Approximate values: calculated results with some random noise added.

The approximate r²SCAN+rVV10 with HSE06 band edges functional places the CBO (HfO2 − Nd2O3) for P42/nmc HfO2(001) on P-3m1 Nd2O3(01-11) (remark: 4f levels left out) at 0.1 eV.
Modelling the interface of In0.5Al0.5As on In0.5Ga0.5As(001) with approximate DFT (r2SCAN), one finds that the CBO (In0.5Al0.5As − In0.5Ga0.5As) is about 0.6 eV.
We report the approximate hybrid DFT (HSE06) E_bind (positive if bound) for neutral defects for B at a substitutional site complexed with a F interstitial in c-silicon as 1.51 eV.
For Hg0.1875Zn0.8125S0.9375Se0.0625/Zn0.5625Mg0.4375S0.625Te0.375 on ZnSe(001), the CBO (Zn0.5625Mg0.4375S0.625Te0.375 − Hg0.1875Zn0.8125S0.9375Se0.0625) at the approximate HSE06 + spin-orbit coupling level of theory is about 0.62 eV.
The approximate hybrid DFT (HSE06) migration energy (Em) for three-dimensional transport for Cd migration by the vacancy mechanism in ZnTe (F-43m, zinc-blende, on Zn's site, paired with a vacancy of Zn, charge -2) is about 1.4 eV.
